Formula	Method	Remark	Work of separation [J/m²]
Sb(0001) on SrHfO3(001) (orthorhombic perovskite structure)	ML-r²SCAN+rVV10	this method failed a lab check	0.42
Pd(001) on Sn-ended CaSnO3(010) (orthorhombic perovskite structure)	ML-r²SCAN+rVV10	this method failed a lab check	1.88
Co(0001) on Si-ended Ti3SiC2(0001) (312 MAX structure)	ML-r²SCAN+rVV10	this method failed a lab check	4.15
Ta(110) on Ta-ended TaN(10−11) (tungsten carbide structure)	ML-r²SCAN+rVV10	this method failed a lab check	4.53
Cu(001) on LaOBr(001) (matlockite structure)	ML-r²SCAN+rVV10	this method failed a lab check	0.44
CuPd(110) on Ti2N(110) (anti-rutile structure)	ML-r²SCAN+rVV10	this method failed a lab check	3.74
La(001) on Sr-ended SrZrO3(101) (orthorhombic perovskite structure)	ML-r²SCAN+rVV10	this method failed a lab check	1.28
Ag(111) on Al-ended Nb2AlC(0001) (211 MAX structure)	ML-r²SCAN+rVV10	this method failed a lab check	2.64